Surrogate-model predictions

rhodium silicide (110)/ZrW2(110) by ML-r2SCAN+rVV10 -> W_sep 4.77 J/m²
LuIr2(100)/copper diselenide (010) by ML-r2SCAN+rVV10 -> W_sep 3.12 J/m²
Nb3Au(100)/HfW2(100) by ML-r2SCAN+rVV10 -> W_sep 5.99 J/m²
nickel antimonide (10-10)/zirconium dodecaboride (100) by ML-r2SCAN+rVV10 -> W_sep 1.64 J/m²
CuZn(110) on top of vanadium disilicide (11−21) (C40 type) by ML-r2SCAN+rVV10 (remark: this method has passed no lab check, and failed one on pairs that react) -> W_sep 2.3 J/m²
titanium dioxide (112) [I41/amd]/manganese selenide (100) by ML-r2SCAN+rVV10 -> W_sep 1.01 J/m²
AgMg(110) on top of nickel disilicide (110) (fluorite type) by ML-r2SCAN+rVV10 (remark: this method has passed no lab check, and failed one on pairs that react) -> W_sep 1.97 J/m²
tantalum digermanide (10-11)/hafnium disilicide (010) by ML-r2SCAN+rVV10 -> W_sep 3.19 J/m²
Ti5Se4(110)/aluminum arsenide (110) by ML-r2SCAN+rVV10 (remark: this method failed a lab check: work of separation) -> W_sep 0.56 J/m²
FeAl6(001)/Ta3Al2C(110) by ML-r2SCAN+rVV10 -> W_sep 3.85 J/m²
Pm-3m YPd3(111) on Fd-3m MgCu2(110) by ML-r2SCAN+rVV10 -> W_sep 2.83 J/m²
niobium(111)/lanthanum dihydride (111) by ML-r2SCAN+rVV10 -> W_sep 2.14 J/m²
silver(001) on top of titanium carbide (110) (rock salt type) by ML-r2SCAN+rVV10 (remark: this method has passed no lab check, and failed one on pairs that react) -> W_sep 2.35 J/m²
titanium dioxide (112) [I41/amd]/rhombohedral gallium oxide (10-11) by ML-r2SCAN+rVV10 -> W_sep 1.2 J/m²
zinc telluride (110)/RbNdSe2(0001) by ML-r2SCAN+rVV10 -> W_sep 0.19 J/m²
ruthenium aluminide (100)/silver(110) by ML-r2SCAN+rVV10 -> W_sep 2.86 J/m²
Y5Si3(0001)/V6C5(0001) by ML-r2SCAN+rVV10 -> W_sep 3.8 J/m²
scandium monoselenide (100)/Nb2Se(001) by ML-r2SCAN+rVV10 -> W_sep 0.88 J/m²
ferroelectric orthorhombic zirconia(110)/boron(11-20) by ML-r2SCAN+rVV10 -> W_sep 3.11 J/m²
PtIn2(111)/hexagonal zinc sulfide (0001)A by ML-r2SCAN+rVV10 (remark: this method failed a lab check: work of separation) -> W_sep 0.9 J/m²
platinum silicide (101)/Ge4As2Te7(0001) by ML-r2SCAN+rVV10 (remark: this method failed a lab check: work of separation) -> W_sep 1.05 J/m²
Co2FeAl(111)/strontium metaantimonate (11-20) by ML-r2SCAN+rVV10 (remark: this method failed a lab check: work of separation) -> W_sep 2.58 J/m²
hexagonal molybdenum ditelluride (0001)/KErS2(0001) by ML-r2SCAN+rVV10 -> W_sep 0.22 J/m²
R-3m PdCoO2(01-12) on Fd-3m ZnRh2O4(110) by ML-r2SCAN+rVV10 (remark: this method failed a lab check: work of separation) -> W_sep 1.81 J/m²